Surrogate-model predictions

estimated r2SCAN+rVV10 predicts that Ga (010)/β-silicon nitride-type Si3N4 (10−10) (remark: this method failed its lab check) has a work of separation of 1.78 J/m². estimated r2SCAN+rVV10 predicts that Ag (100) grown on Sc2Te3 (001) (remark: this method failed a lab check: work of separation) has a work of separation of 0.92 J/m². estimated r2SCAN+rVV10 predicts that Y2BiO2 (001) grown on MnSe (100) (remark: this method failed a lab check: work of separation) has a work of separation of 1.83 J/m². estimated r2SCAN+rVV10 gives TeO3 (01-12) grown on ZnO2H2 (001) a work of separation of 2.65 J/m². estimated r2SCAN+rVV10 gives TiN (100) grown on Lu (10-11) a work of separation of 2.7 J/m². estimated r2SCAN+rVV10 gives PtCoO2 (0001) grown on TbHg (110) a work of separation of 5.02 J/m². estimated r2SCAN+rVV10 predicts that Pm-3m VIr3(100) on I4/mmm Ba3In2O6(001) (remark: this method failed a lab check: work of separation) has a work of separation of 1.82 J/m². estimated r2SCAN+rVV10 gives ZrGe2 (001) grown on Cu (100) a work of separation of 2.59 J/m².